Predictions of a model fitted to DFT (not calculations)

1. chalcopyrite CuFeSe2: ML-r²SCAN and r²SCAN+rVV10 high-frequency dielectric constant ε∞ 14.0
2. MgGe3P2 [I-4m2]: ML-r2SCAN predicted Eg 0.18 eV
3. GaHfF7 [Pnma]: ML-r2SCAN formation energy -3.53 eV/atom
4. GaInAs2 [P-4m2], In_{Ga}, at the allowed chemical potentials that minimize its formation energy: ML-r²SCAN with HSE06 band edges (remark: further charges may be stable) formation energy with the Fermi level at midgap -0.02 eV
5. LaPt5/aluminum phosphide (110): ML-r²SCAN with HSE06 band edges (remark: this method failed a lab check) n-type barrier height 0.85 eV
6. Ba5TeS4 [R-3m], neutral S vacancy, S-rich: ML-r2SCAN formation energy 5.03 eV
7. Cu2CdSiTe2Se2 [Fmm2], Fe_{Cd}: ML-DD-RSH-CAM (remark: further charges may be stable) ε(0/+1) − Ev 0.11 eV
8. (131) CrNi2Zn surface [C2/m]: ML-r2SCAN surface energy σ 1.92 J/m2
9. Gd3LuO6 [Cmc2_1]: ML-r²SCAN, with HSE06's ε∞ static dielectric constant 16.0
10. Mo3GeO8 [P2/m]: ML-HSE06 static dielectric constant 18.1
11. SrB2Te4 [Cccm]: ML-r2SCAN (remark: without LO-TO splitting) highest Γ-point phonon frequency 608 cm-1
12. Li2SiSe3 [P312]: ML-r2SCAN high-frequency dielectric constant ε∞ 4.99
13. NiTiTaO6 [P4_2nm]: ML-r²SCAN+U (remark: without LO-TO splitting) highest Γ-point phonon frequency 830 cm-1
14. MgGaAt5 [P21/m]: ML-r2SCAN isotope-pure κph at room temperature, averaged over directions (BTE, r2SCAN) 0.41 W/(m·K)
15. Li6CeGd2Bi2PbSe12 [C2/c]: ML-r²SCAN+rVV10 mh 0.90 m_0
16. amorphous silicon-nitrogen (59 at.% Si and 41 at.% N, mass density 2.651 g cm⁻³): ML-r²SCAN+rVV10 (remark: a learned potential made the glass) energy of formation -0.64 eV/atom